Surrogate-model predictions

{"compound": "rock-salt MgO", "system": "Ge_Mg bound to a nearest-neighbour Mg vacancy in the 0 charge state", "method": "ML-estimated r2SCAN", "migration barrier [eV]": 2.63}
{"compound": "h-BN", "space_group": "P63/mmc", "system": "Cl on N's site next to interstitial O", "method": "estimated HSE06", "pair binding energy at total charge +1 [eV]": 3.86}
{"compound": "rutile GeO2", "system": "nearest-neighbor pair of Hf at a Ge site and Fe substituting for Ge", "method": "ML-HSE06", "charge-conserving binding energy for Fe_Ge(0) + Hf_Ge(0) → Fe_Ge–Hf_Ge(0) [eV]": 0.28}
{"compound": "cubic GaP", "system": "substitutional Mg on the Ga site immediately neighbouring a vacancy left by a missing P atom", "method": "estimated HSE06", "energy gain upon Mg_Ga(-1) + v_P(+3) → Mg_Ga–v_P(+2) [eV]": 1.34}
{"compound": "beta-Si3N4", "space_group": "P63/m", "system": "Ti on Si's site next to interstitial Si", "method": "surrogate HSE06", "remark": "shallow levels aren't counted", "+2/+1 charge-state transition energy above the VBM [eV]": 1.99}
{"compound": "monoclinic ZrO2", "space_group": "P21/c", "system": "one Mg atom in place of a host Zr atom and the Ga-on-O substitution on neighbouring sites", "method": "ML-HSE06", "binding energy for all-neutral constituents [eV]": 4.92}
{"compound": "α-quartz SiO2", "system": "phosphorus on the silicon site beside germanium replacing a silicon atom", "method": "ML-estimated HSE06", "binding energy (positive if they attract) (Fermi level at the valence band's top) [eV]": 0.09}
{"compound": "GaSb", "space_group": "F-43m", "system": "+1 state of Ti_int, zinc-blende", "method": "ML-estimated HSE06", "migration energy [eV]": 1.36}
{"compound": "zinc-blende ZnSe", "space_group": "F-43m", "system": "Ge on Zn's site next to interstitial Mn", "method": "ML-predicted HSE06", "remark": "shallow levels aren't counted", "+3/+1 level relative to the VBM [eV]": 0.75}
{"compound": "Ge", "system": "pair made of Ga at a substitutional site and an interstitial vanadium atom", "method": "estimated hybrid DFT (HSE06)", "binding energy E_b ((Ga_Ge–vanadium_i)^1+ formed from Ga_Ge^1- + vanadium_i^2+, positive means attraction) [eV]": 0.8}
{"compound": "anatase (TiO2)", "system": "Ge on Ti's site next to a vacancy of O", "method": "ML-HSE06", "binding energy, neutral complex from neutral partners [eV]": 0.21}
{"compound": "zinc-blende CdTe", "system": "interstitial Cl atoms carrying total charge +3", "method": "ML-estimated r2SCAN", "migration barrier [eV]": 1.26}